Values estimated by a neural network for possibly hypothetical materials (not calculations):

With ML-r2SCAN meta-GGA, we obtain for Sc2GeRh2Si3 in Amm2 a largest principal plasma frequency of 4.87 eV.

With ML-r2SCAN meta-GGA, we obtain for lanthanum aluminum indium arsenide (La2Al3InAs6) in P-1 an E_b (electron polaron) of 22 meV.